These notes report only estimates from a machine-learned model of what the named methods would give, not calculations or measurements. Some random noise has been added.

Property: binding energy (drop in energy from two distant neutral defects to one neutral pair); system: the first-neighbour pair formed by one Cd atom in place of a host Si atom and Te occupying one Si site in silicon; estimated HSE06 value: 2.58 eV.
Applied to an extra Cr atom between lattice sites trapped at a vacancy on the O sublattice in Sc2O3 (Ia-3) (remark: all defects neutral), estimated HSE06 gives the pair binding energy as 1.0 eV.
Evaluating the relaxed work of separation for a film of Pd(111) on sinoite-type Si2N2O(110) with O at a dose of 9.9e14 cm^-2 at the interface (remark: not checked against measurements) with estimated r2SCAN gives 1.83 J/m².
For a single Pt interstitial as a nearest neighbour of the W-on-Ge substitution in germanium, the binding energy (energy released when two neutral defects form a neutral pair) at the estimated HSE06 level of theory is 1.3 eV.
Question: For Be on the Ge sublattice at the buried interface of Pd2Si-covered Ge(111) (remark: an idealized interface), what is the segregation energy (best interface site versus semiconductor bulk, negative values favour pile-up) in estimated r2SCAN? Answer: -1.0 eV.
Entry for Hf-ended orthorhombic perovskite-type SrHfO3(101) coated with In(101), with 3/4 ML of Ti at the boundary (remark: not checked against measurements): estimated r2SCAN relaxed adhesion energy (work per area to split the interface, minimized over which surface keeps the impurity) = 1.07 J/m².
Q: What is the estimated HSE06 pair stabilization energy (energy saved by combining two neutral defects into a neutral complex) for monolayer WS2 containing a single O adatom and the Fe_W substitutional defect as nearest neighbours? A: about 1.6 eV.
This section concerns a complex of one vacancy and one Bi and three N on adjoining lattice sites in silicon, whose total neutral-cluster binding energy in estimated HSE06 is about 9.61 eV.
Estimated HSE06 neutral-pair binding energy (positive when the pair is more stable than its separate neutral parts) for the nearest-neighbour pair of Cu at an interstitial site and interstitial Ta in tetragonal SrTiO3: 0.5 eV.
The value we adopt for the estimated HSE06 pair binding energy (energy of the isolated neutral defects minus that of the neutral pair) of substitutional Sr on the Ge site as a nearest neighbour of the Fe_Ge substitutional defect in germanium is about 1.5 eV.
Note on W(110) on β-YF3-type YF3(001) with a sheet density of 9.2e14 P atoms per cm² trapped beneath the film (remark: this method failed a lab check: a work of adhesion's change between two substrates): relaxed separation energy per unit area with estimated r2SCAN+rVV10 is 0.53 J/m².
When In(101) deposited over B at an areal density of 4.8 nm^-2 on ZrO2(001) (tetragonal zirconia structure) (remark: this method failed a lab check: a work of adhesion's change between two substrates) is treated with estimated r2SCAN+rVV10, the film-substrate work of separation (including relaxation, with the impurity remaining on the surface where it is more stable) is 0.56 J/m².
Next is an interstitial Hf atom placed at the ScNi2Ga (relaxed from COD 1523490)-on-Si(111) interface (remark: an idealized interface), where estimated r2SCAN puts the energy of segregation (dopant at the optimal interface site minus dopant in the semiconductor) at -2.55 eV.
This section concerns substitutional Li on the Ge site and the Zn_i defect on neighbouring sites in Ge, whose binding energy (separated minus paired, all defects neutral) in estimated HSE06 is about 2.3 eV.
This section concerns a vacancy whose nearest neighbours include three Zn and one Te in silicon (remark: all defects neutral), whose overall binding energy in estimated HSE06 is 7.77 eV.
With exchange and correlation described by estimated r2SCAN, the relaxed film-substrate work of separation for the Sn(100)/wolframite-type ZnWO4(010) interface with B at 0.60 monolayer coverage (remark: not checked against measurements) is 0.5 J/m2.
We consider Mg substituting for Y in the first coordination shell of Sb at a site normally held by O in Y2O3 (Ia-3) (remark: all defects neutral), for which the estimated HSE06 defect-pair binding energy is about 2.00 eV.
